Read every value below as a machine-learned estimate of what the stated method would give, not as a calculation or measurement. Some random noise has been added.

The ML-predicted hybrid DFT (HSE06) value of the binding energy (positive if they attract) (between neutral defects) for an aluminum–tantalum defect pair (Al_i–Ta_Ge) in zinc-blende SiGe (an ordered alloy) is 1.7 eV.
With ML-predicted hybrid DFT (HSE06), the binding energy of the added interstitial for the Zr_i defect held at a vacancy decorated with three Sn on adjacent substitutional sites in diamond-cubic germanium (remark: all defects neutral) is 2.0 eV.
We report the ML-predicted hybrid DFT (HSE06) binding energy (positive if they attract) (between neutral defects) for Ga on Ge's site next to Li on Ge's site in diamond-cubic Ge (Fd-3m) as 0.7 eV.
This section concerns an interstitial boron atom added to the Sn4V complex in diamond-cubic Ge (#227), whose attachment energy (one extra neutral interstitial joining a neutral cluster, positive if bound) in ML-predicted hybrid DFT (HSE06) is about 4.1 eV.
At the ML-predicted hybrid DFT (HSE06) level, the interstitial trapping energy for aluminum at an interstitial site attached to the dopant-decorated vacancy Si4V in germanium (remark: all defects neutral) is 5.98 eV.
For Al on Si's site next to Y on Si's site in diamond cubic Si (Fd-3m), ML-predicted hybrid DFT (HSE06) gives the binding energy of the complex for neutral defects (positive if bound) as 0.9 eV.
We report the ML-predicted hybrid DFT (HSE06) total vacancy-dopant binding energy for a monovacancy with two Sb and one Mg substituted in its first shell in diamond cubic Si (Fd-3m) (remark: all defects neutral) as about 5.27 eV.
